Compound & Space group & Functional & Estimated energy band gap [eV] \\
\hline
tetragonal LaO$_{2}$Pd$_{2}$PuSb$_{2}$ & P4mm & ML-r2SCAN & 0.00 \\
Ir3Zn2Al & P-3m1 & ML-r2SCAN & 0.00 \\
orthorhombic Ge$_{2}$MgO$_{5}$ & Pbam & ML-r2SCANh & 4.70 \\
orthorhombic In$_{3}$Pd$_{5}$Ti$_{35}$Tl$_{7}$ & I222 & ML-r2SCAN & 0.00 \\
hexagonal RhSc$_{3}$Si$_{2}$Zn$_{3}$ & P$\bar{6}$2m & ML-r2SCAN & 0.00 \\
orthorhombic K$_{2}$NiS$_{2}$ & Immm & ML-r2SCAN & 1.06 \\
tetragonal Nb$_{2}$O$_{7}$Rb$_{2}$Y & I4/mmm & ML-r2SCAN & 0.00 \\
monoclinic C$_{2}$TeY$_{2}$ & C2/c & ML-r2SCAN+rVV10 & 0.00 \\
tetragonal AgFSrTe & P4/mmm & ML-r2SCAN+rVV10 & 1.69 \\
monoclinic Os$_{2}$Sc$_{12}$SiZn$_{9}$ & C2/m & ML-r2SCAN & 0.00 \\
Ni48AlP15 & Cm & ML-r2SCAN & 0.00 \\
Ca7BeSO7 & P2/c & ML-r2SCAN & 3.85 \\
monoclinic Ca$_{2}$CdP$_{2}$ & P2$_{1}$ & ML-r2SCAN+rVV10 & 1.48 \\
K3PtSi4 & Pmmn & ML-r2SCAN & 0.00 \\
monoclinic Cs$_{2}$Cu$_{3}$F$_{12}$Hg & C2/m & ML-r2SCAN & 0.00 \\
trigonal Bi$_{2}$CaS$_{6}$Zr & P$\bar{3}$m1 & ML-r2SCAN & 1.47 \\
CrTi6O12 & P-1 & ML-r2SCAN+U & 0.58 \\
tetragonal BaCr$_{5}$S$_{16}$Zn & P$\bar{4}$m2 & ML-r2SCAN & 0.30 \\
monoclinic CuMnO$_{8}$Sr$_{5}$ & C2/c & ML-r2SCAN+rVV10 & 1.42 \\
In8AlBi6 & R-3 & ML-r2SCAN+rVV10 & 0.00 \\
trigonal NiSe$_{4}$W & P312 & ML-rev-vdW-DF2 & 0.00 \\
cubic Co$_{7}$Ge$_{4}$Ni$_{4}$ & P$\bar{4}$3m & ML-r2SCAN & 0.00 \\
tetragonal Al$_{4}$Ga$_{3}$MgSr$_{2}$ & P$\bar{4}$m2 & ML-r2SCAN & 0.00 \\
YPd3Al2 & P-3m1 & ML-r2SCAN & 0.00 \\